Machine-learning estimates, not calculations

When Ti8C5(01-12) covered by tetragonal YSi2(001) is calculated with estimated r²SCAN+rVV10, the ideal work of separation (W_sep) is 2.86 J/m^2.